Estimates from a network trained on simulations for known or invented materials.

crystal & symmetry & system & theory & occupied surface-state level above the bulk VBM [eV] \\
\hline
Sr$_{3}$Hf$_{2}$O$_{7}$ & Cmcm & (111) face & ML-r2SCAN & 0.228 \\
Ba$_{2}$NbVS$_{7}$ & C2/m & (11$\bar{1}$) face & ML-r2SCAN & 0.204 \\
MgThSiO5 & C2/c & (110) surface & ML-r2SCAN & 0.535 \\
Sr$_{3}$ScBi$_{3}$ & P2$_{1}$/c & (100) face & ML-r²SCAN+rVV10 & 0.113 \\
Ba$_{3}$Mo$_{2}$O$_{8}$(TeO$_{3}$) & C2/m & (001) face & ML-r²SCAN+U & 0.171 \\
Mg$_{2}$As$_{2}$Se$_{7}$ & C2/m & (112) face & ML-r2SCAN & 0.181 \\
MgS3 & P-421m & (100) surface & ML-r2SCAN & 0.295 \\
SrPd(AsO$_{4}$)$_{2}$ & C2/c & (001) face & ML-r2SCAN & 0.169 \\
RhTaO$_{4}$ & I4$_{1}$md & (110) face & ML-r2SCAN & 0.213 \\
Ho(OH)$_{2}$Cl & P2$_{1}$/m & (112) face & ML-r2SCAN & 0.251 \\
Sr$_{7}$Zr(BO$_{3}$)$_{6}$ & R$\bar{3}$ & (0001) face & ML-r2SCAN & 0.57 \\
Na$_{2}$TiBr$_{4}$ & Pbam & (110) face & ML-r²SCAN+U & 0.241 \\
La$_{2}$OSeF$_{2}$ & R$\bar{3}$m & (10$\bar{1}$4) face & ML-r2SCAN & 0.223 \\
MnMg$_{2}$(PO$_{4}$)$_{2}$ & P$\bar{1}$ & (010) face & ML-r2SCAN & 0.360 \\
Ba2OS & Pnma & (001) surface & ML-r²SCAN+U & 0.216 \\
SrCuTeF & P4/nmm & (101) face & ML-r2SCAN & 0.282 \\
AsVO$_{4}$ & Pnma & (100) face & ML-r²SCAN+rVV10 & 0.415 \\
CrBO3 & R-3c & (01-12) surface & ML-r²SCAN+U & 0.510 \\
NaSbF$_{4}$ & P2$_{1}$3 & (110) face & ML-r2SCAN & 0.358 \\
Ba$_{2}$NiI$_{2}$Se$_{2}$ & I4/mmm & (100) face & ML-r²SCAN+rVV10 & 0.160 \\
BaAs2O6 & P21/c & (10-1) surface & ML-r2SCAN & 0.254 \\
BaGeF$_{4}$ & I4/mcm & (110) face & ML-r2SCAN & 0.174 \\
ScFeF$_{6}$ & Fm$\bar{3}$m & (100) face & ML-r²SCAN+U & 0.73 \\
Ag$_{2}$LiBe$_{2}$F$_{7}$ & P$\bar{4}$2$_{1}$m & (110) face & ML-r2SCAN & 0.322 \\